Estimated by a model fitted to DFT

Within estimated HSE06, the 1NN complex of Zn occupying one Sc site with the C_i defect in cubic Sc2O3 is found to have a binding energy of the 0 complex of 1.27 eV.
Within ML-estimated HSE06, N on O's site next to Ta on Y's site in bixbyite Y2O3 (remark: shallow levels aren't counted) is found to have a E(0/-1) − E_VBM of 5.21 eV.
Within ML-HSE06, a complex of an As_In substitution and oxygen substituting for phosphorus in zinc-blende InP is found to have a E_B (neutral) of 1.18 eV.
Pt occupying one Si site directly beside a single Ag atom replacing Si in Si-I was studied in ML-HSE06 (remark: shallow levels aren't counted), where its ε(+1/0) referenced to the valence band edge equals 0.3 eV.
Within surrogate HSE06, a complex of an In atom occupying a Ga site and a missing O atom in crystalline InGaZnO4, with Ga and Zn ordered in rows (remark: shallow levels aren't counted) is found to have a E(+2/0) − E_VBM of 2.34 eV.
Zr on B's site next to a vacancy of N in BN (space group F-43m) was studied in ML-HSE06, where its complex binding energy for total charge +3 equals 0.89 eV.
Within estimated HSE06, a complex of P in place of one O atom and substitutional S on the O sublattice in α-quartz GeO2 (space group P3121) (remark: shallow levels aren't counted) is found to have a (+1/0) level measured from the valence band maximum of 3.31 eV.
A nearest-neighbor pair of tin in place of one lanthanum atom and carbon substituting for oxygen in hexagonal La2O3 was studied in surrogate HSE06 (remark: shallow levels aren't counted), where its CBM-referenced depth of ε(+3/+1) equals 2.25 eV.